Properties predicted by machine learning for materials that may not exist

[ML-r2SCAN meta-GGA] Ba4La6Al5Co5 in Cm, no. 8: ħω_p = 1.4 eV
[ML-r2SCAN meta-GGA] strontium indium oxide (SrIn2O4) in P21/c, no. 14: effective mass (holes) = 4 m₀
[ML-HSE06 hybrid DFT] LaISrMnO6 in Pc, no. 7: predicted Eg = 2.3 eV
[ML-HSE06 hybrid DFT] SrGdMnNbO6 in Pc, no. 7: ε∞ = 4.4
[ML-HSE06+SOC] Cd0.5Mg0.5Te/Cd0.9375Mg0.0625Te on CdTe(001) (remark: this method failed a lab check): Ev(Cd0.5Mg0.5Te) - Ev(Cd0.9375Mg0.0625Te) = -0.3 eV
[ML-r2SCAN meta-GGA] Li5Ti(PO4)2(012) in Pm, no. 6: E_surf = 0.6 J m⁻²
[ML-r2SCAN+rVV10] hexagonal MoSe2(0001) with a grossite CaAl4O7(110) overlayer, coincidence cell 2 (remark: this method failed a lab check): work of separation = 0.4 J m⁻²
[ML-r2SCAN meta-GGA] Ba4PtTi2O10 in Cmce, no. 64: shear modulus = 49 GPa